Gd6As5P [C2/m] by ML-r²SCAN => 450 nm reflectance 34.2 %
CaAl4GaFe [P4/mmm] by ML-r²SCAN => 450 nm reflectance 57.9 %
Hf2Zr4Pt9Au3 [P4/mmm] by ML-r²SCAN => 450 nm reflectance 49.5 %
YMoAu [P21/m] by ML-r²SCAN => 450 nm reflectance 54.9 %
Ca2Ag4BSb3 [P-4m2] by ML-r2SCAN+rVV10 => 450 nm reflectance 45.5 %
Ta5W4Rh [P4/mmm] by ML-r²SCAN => 450 nm reflectance 49.2 %
Ba4Rh3Al [Pmm2] by ML-r²SCAN => 450 nm reflectance 48.9 %
Ca2PdCu3P4 [Cmcm] by ML-r²SCAN => 450 nm reflectance 36.1 %
Hf3Al [Imm2] by ML-r²SCAN => 450 nm reflectance 53.8 %
LiAg3Sn4 [P63mc] by ML-r²SCAN => 450 nm reflectance 74.9 %
Sr2Al4Zn3Ge [P-4m2] by ML-r²SCAN => 450 nm reflectance 58.8 %
Y6AsS4 [Cmcm] by ML-r²SCAN => 450 nm reflectance 29.8 %
Y4Tc3P8 [P-4m2] by ML-r2SCAN+rVV10 => 450 nm reflectance 43.5 %
Mg2Hf2Zn3 [C2/m] by ML-r²SCAN => 450 nm reflectance 54.1 %
Er4CuBi2IrPt [P4/mmm] by ML-r²SCAN => 450 nm reflectance 45.2 %
Ta6Mn3VNi4Pt2 [Cmmm] by ML-r²SCAN => 450 nm reflectance 54.3 %